Ga2SbTe4Cl7 (#14) | ML-r²SCAN+rVV10 | isotropic average of the lattice thermal conductivity tensor at 300 K without isotopic disorder (phonon Boltzmann equation, r2SCAN meta-GGA): 0.52 W/mK
HfVF6 (#225), at 300 kelvin | ML-r²SCAN+U | κ_lat without phonon-isotope scattering: 4.7 W/mK
AlO2 (#12) | ML-r2SCAN | isotropic average of the lattice thermal conductivity tensor at 300 K without isotopic disorder (phonon Boltzmann equation, r2SCAN meta-GGA): 52 W/mK
orthorhombic Ca2Sn, at 300 kelvin | ML-r2SCAN | κ_lat without phonon-isotope scattering: 1.55 W/mK